Rough figures, taken from calculations and perturbed at random

Compound, Space group, Case, Method, Remark, Result
diamond cubic Si, Fd-3m, In on Si's site next to interstitial Li, approximate HSE06, -, binding energy (positive if they attract) (between neutral defects) 1.85 eV
monoclinic HfO2, No. 14, defect pair of La substituting for Hf and N substituting for O, approximate HSE06, La_Hf–N_O(0) has rearranged away from the named sites; the host may rearrange around La_Hf–N_O(0), binding energy (positive if they attract) (between neutral defects) 2.18 eV
alpha-Al2O3, -, defect pair of Mg substituting for Al and a missing Al atom, approximate HSE06, Mg_Al–v_Al can rearrange into a lower defect; v_Al can rearrange into a lower defect, binding energy (positive if they attract) (Mg_Al(-1) + v_Al(-2) → Mg_Al–v_Al(-3)) -0.15 eV
monoclinic ZrO2, -, defect pair of Ga substituting for Zr and Y substituting for Zr, approximate HSE06, the host may rearrange around Ga_Zr–Y_Zr(0), binding energy (positive if they attract) (between neutral defects) 1.3 eV
monoclinic Ga2O3, -, defect pair of C substituting for O and a H interstitial defect, approximate HSE06, C_O–H_i(+5) may not be converged; the host may rearrange around C_O–H_i(+5), binding energy (positive if they attract) (C_O(+4) + H_i(+1) → C_O–H_i(+5)) -1.78 eV